# ML estimates for possibly hypothetical materials

Task: estimate the ML-r2SCAN result for Ba1 Pd1 Rh2 (space group R$\bar{3}$m).
Answer: ω$_{p}$ 3.1 eV

Task: estimate the ML-HSE06 result for BaSm2PdO5 (space group P4/mbm) (remark: 4f levels left out).
Answer: predicted bandgap energy 4.1 eV

Q: What does ML-r2SCAN with HSE06's shift give for amorphous (Al$_{2}$O$_{3}$)$_{0.527}$(MgO)$_{0.473}$ (remark: a learned potential made the glass; this method failed a lab check)?
A: The predicted optical gap E$_{opt}$ from Tauc extrapolation is 5.1 eV.

Q: What does ML-r2SCAN+rVV10 give for Cs2PbNpS4 (space group P2/m)?
A: The isotope-pure κ$_{ph}$ at T = 300 K, averaged over directions (BTE, r2SCAN) is 1.3 W m⁻¹ K⁻¹.

Q: What does ML-HSE06 give for Ge1 Pd1 Si2 Sr1 (space group I4mm)?
A: The predicted bandgap energy is 0.0 eV.

Task: estimate the ML model of a dielectric-dependent hybrid + SOC result for the interface of β-Al$_{1.25}$In$_{0.5}$Ga$_{0.25}$O$_{3}$ with β-ScInS$_{3}$ grown on β-Al$_{0.75}$Ga$_{1.25}$O$_{3}$($\bar{2}$01) (remark: this method failed a lab check).
Answer: conduction-band edge of β-ScInS$_{3}$ above that of β-Al$_{1.25}$In$_{0.5}$Ga$_{0.25}$O$_{3}$ -0.7 eV

Task: estimate the ML-r2SCAN result for Sc2FeSi2 (space group C2/m).
Answer: ω$_{p}$ 1.4 eV

Q: What does ML-r2SCAN+rVV10 give for Bi$_{2}$Te$_{3}$ monolayer contacted by Y(0001)?
A: The ideal work of separation (unrelaxed) is 3.5 J/m^2.